Task: estimate the ML-r²SCAN with HSE06 band edges result for the SiGe (001)–Rh2Sn interface (remark: this method failed a lab check).
Answer: electron Schottky barrier 0.8 eV

Task: estimate the ML-r²SCAN with HSE06 band edges result for the AlN (0001)–NiP interface (remark: this method failed a lab check).
Answer: electron Schottky barrier 2.4 eV